Surrogate-model predictions

formula & symmetry & case & method & result \\
\hline
InGaZnO4 & P2/m, monoclinic & Y–H defect pair (Y_{In}–H_{i}), an ordered alloy & ML-estimated hybrid DFT (HSE06) & association energy for neutral defects (energy cost of separating the pair) 0.17 eV \\
cassiterite (SnO2) & - & Sb–Si defect pair (SbSn–SiSn) & ML-estimated hybrid DFT (HSE06) & association energy for Sb_{Sn}[1+] + Si_{Sn}[0] → (Sb_{Sn}–Si_{Sn})[1+] (energy cost of separating the pair) 0.11 eV \\
wurtzite GaN & - & S–Ti defect pair (SN–TiGa) & surrogate hybrid DFT (HSE06) & association energy for neutral defects (energy cost of separating the pair) 0.29 eV \\
4H-SiC & - & As–Nb defect pair (AsC–NbSi) & surrogate hybrid DFT (HSE06) & association energy for As_{C}[1+] + Nb_{Si}[1-] → (As_{C}–Nb_{Si})[0] (energy cost of separating the pair) 1.13 eV \\
diamond cubic Si & - & Pd–Mn defect pair (Pd_{Si}–Mn_{i}) & ML-predicted hybrid DFT (HSE06) & association energy for Pd_{Si}[1-] + Mn_{i}[0] → (Pd_{Si}–Mn_{i})[1-] (energy cost of separating the pair) 1.43 eV \\
α-Al2O3 & R-3c, rhombohedral & Ga–N defect pair (GaAl–NO) & surrogate hybrid DFT (HSE06) & association energy for Fermi energy at the conduction band edge (energy cost of separating the pair) -0.87 eV \\
wurtzite AlN & - & Zr–Fe defect pair (Zr_{Al}–Fe_{i}) & ML-hybrid DFT (HSE06) & association energy for Zr_{Al}[1+] + Fe_{i}[1+] → (Zr_{Al}–Fe_{i})[2+] (energy cost of separating the pair) -0.36 eV \\
ferroelectric orthorhombic HfO2 & - & substitutional Ta impurity at the Hf site paired with vanadium at an interstitial site & surrogate hybrid DFT (HSE06) & association energy for neutral defects (energy cost of separating the pair) 0.73 eV \\
beta-Si3N4 & - & B–Sn defect pair (BSi–SnSi) & estimated hybrid DFT (HSE06) & association energy for B_{Si}[1-] + Sn_{Si}[2-] → (B_{Si}–Sn_{Si})[3-] (energy cost of separating the pair) -0.59 eV \\
CuAu-I ordered InGaAs2 & P-4m2, tetragonal & Ag–O defect pair (Ag_{Ga}–O_{i}), an ordered alloy & surrogate hybrid DFT (HSE06) & association energy for Fermi energy at mid-gap (energy cost of separating the pair) 0.08 eV \\
zinc-blende InP & F-43m & Cu on In's site next to interstitial Li & estimated hybrid DFT (HSE06) & association energy for Cu_{In}[1-] + Li_{i}[1+] → (Cu_{In}–Li_{i})[0] (energy cost of separating the pair) 0.57 eV \\
β-Ga2O3 & C2/m & C on O's site next to La on Ga's site & ML-predicted hybrid DFT (HSE06) & association energy for C_{O}[4+] + La_{Ga}[0] → (C_{O}–La_{Ga})[4+] (energy cost of separating the pair) -0.07 eV \\
baddeleyite (ZrO2) & - & W–Y defect pair (WZr–YZr) & ML-estimated hybrid DFT (HSE06) & association energy for Fermi energy at mid-gap (energy cost of separating the pair) 0.58 eV \\
wurtzite ZnO & P63mc & N on O's site next to interstitial F & ML-estimated hybrid DFT (HSE06) & association energy for N_{O}[3+] + F_{i}[1-] → (N_{O}–F_{i})[2+] (energy cost of separating the pair) 2.26 eV \\
cubic Y2O3 & Ia-3, cubic & Be–Lu defect pair (BeY–LuY) & ML-predicted hybrid DFT (HSE06) & association energy for Be_{Y}[1-] + Lu_{Y}[0] → (Be_{Y}–Lu_{Y})[1-] (energy cost of separating the pair) 0.13 eV \\
α-quartz GeO2 & P3_121, trigonal & F–Be defect pair (F_{O}–Be_{i}) & ML-hybrid DFT (HSE06) & association energy for F_{O}[1+] + Be_{i}[2+] → (F_{O}–Be_{i})[3+] (energy cost of separating the pair) -1.09 eV \\
α-quartz SiO2 & P3_221, trigonal & As–Ca defect pair (AsSi–CaSi) & ML-hybrid DFT (HSE06) & association energy for As_{Si}[1+] + Ca_{Si}[2-] → (As_{Si}–Ca_{Si})[1-] (energy cost of separating the pair) 2.58 eV \\
HfZrO4 & Pc & Ti on Hf's site next to W on Zr's site, an ordered alloy & ML-estimated hybrid DFT (HSE06) & association energy for Ti_{Hf}[1-] + W_{Zr}[1-] → (Ti_{Hf}–W_{Zr})[2-] (energy cost of separating the pair) 0.05 eV \\
Cu2O & Pn-3m, cubic & Ca–C defect pair (Ca_{Cu}–C_{i}) & surrogate hybrid DFT (HSE06) & association energy for Fermi energy at mid-gap (energy cost of separating the pair) 0.89 eV \\
sphalerite (ZnS) & - & C–Ge defect pair (CS–GeZn) & surrogate hybrid DFT (HSE06) & association energy for C_{S}[2-] + Ge_{Zn}[0] → (C_{S}–Ge_{Zn})[2-] (energy cost of separating the pair) 0.72 eV \\